KCa2IO6 (Pnnm) | ML-r2SCAN | conduction-band effective mass 0.68 m_0
C11H13BrO3 (C2) | ML-r2SCAN+rVV10 | conduction-band effective mass 6.6 m_0